compound	symmetry	method	sub-bandgap reflectance
Mg5P3O12Cl	P31m	ML-DFT (r2SCAN)	0.052
Ga9Al7NbEuO28	P1	ML-hybrid DFT (HSE06)	0.09
Lu2H3As3O9	Pnma	ML-DFT (r2SCAN)	0.08
Y2Ag3SbS6	C2/m	ML-DFT (r2SCAN)	0.26
AgNb3K6Se2O17	P-1	ML-DFT (r2SCAN)	0.09
La4C4S3	Amm2	ML-DFT (r2SCAN)	0.23
Al2Ca2O5	P21/c	ML-DFT (r2SCAN)	0.07
AlNaP2O6	Fdd2	ML-hybrid DFT (HSE06)	0.048
AuAg2RbF10	P21212	ML-hybrid DFT (HSE06)	0.064
ThOSe	P4/nmm	ML-DFT (r2SCAN)	0.22
PdInMnLiSe2O12	P-31c	ML-r²SCAN and HSE06	0.13
U(AsH4)4	P1	ML-hybrid DFT (HSE06)	0.09
Ca2NiNb2O8	C2/c	ML-hybrid DFT (HSE06)	0.12
ScCuSrSe3	Cmcm	ML-hybrid DFT (HSE06)	0.21
In4AlCuS8	P1	ML-hybrid DFT (HSE06)	0.16
Lu2CaO4	Fd-3m	ML-DFT (r2SCAN)	0.09
NaPTeO5	P-1	ML-DFT (r2SCAN)	0.08
Li5FeS8	F-43m	ML-hybrid DFT (HSE06)	0.19
ZrPr2Se5	Pnma	ML-r²SCAN and PBEsol+U	0.29
W2FeKO8	P-3m1	ML-hybrid DFT (HSE06)	0.08
TiHfO4	I41md	ML-DFT (r2SCAN)	0.17
TaLi7O6	R3	ML-hybrid DFT (HSE06)	0.08
Mg4Nb2O9	P-3c1	ML-r²SCAN+U and HSE06	0.10
In3ZnNp2Te3AsS4	P-1	ML-r²SCAN and r²SCAN+rVV10	0.26